* rhombohedral Sc12Zn2Os5Ru5 in #160: ML-DFT (r2SCAN) vibrational free energy at 200 K 9.8 meV atom⁻¹
* trigonal Ba4SbAsO in #150: ML-r²SCAN+rVV10 elastic modulus c11 62 GPa